PtIn₂/c-BN(110) metal-semiconductor junction by ML-r2SCAN with HSE06 band edges (remark: this method failed a lab check) → n-type Schottky barrier height 2.22 eV
HfRh/CdZnTe₂(001) metal-semiconductor junction by ML-r2SCAN with HSE06 band edges (remark: this method failed a lab check) → n-type Schottky barrier height 0.59 eV
Mo₃Ge/cadmium selenide (0001) metal-semiconductor junction by ML-r2SCAN with HSE06 band edges (remark: this method failed a lab check) → n-type Schottky barrier height -0.34 eV
YCu₂/gallium antimonide (001) metal-semiconductor junction by ML-r2SCAN with HSE06 band edges (remark: this method failed a lab check) → n-type Schottky barrier height 0.09 eV
Ir2Si on β-Ga2O3(001) by ML-r2SCAN with HSE06 band edges (remark: this method failed a lab check) → n-type Schottky barrier height 0.51 eV
dizirconium silicide/aluminum nitride (0001) metal-semiconductor junction by ML-r2SCAN with HSE06 band edges (remark: this method failed a lab check) → n-type Schottky barrier height 2.48 eV
α-FeSi2 on GaN(000-1) by ML-r2SCAN with HSE06 band edges (remark: this method failed a lab check) → n-type Schottky barrier height -0.17 eV
ScCu/SiGe(001) metal-semiconductor junction by ML-r2SCAN with HSE06 band edges (remark: this method failed a lab check) → n-type Schottky barrier height 0.27 eV